Neural-network predictions for possibly hypothetical materials (not simulated directly).

When Sn on Se's site in Hg4TeSe3 (space group Pmm2) is calculated with ML-DFT-HSE06 (remark: further charges may be stable), the trap level Et − Ev (+/0) is 0.14 eV.